SrCu4As3 [C2], (100) surface; ML-r2SCAN+rVV10; work function φ: 4.24 eV
Li3DyAs2 [No. 164], dysprosium self-interstitial (Dy_{i}), in the growth that favours it most; ML-r2SCAN with HSE06 band edges (remark: further charges may be stable); formation energy ΔEf with the Fermi level at the center of the bandgap: 2.13 eV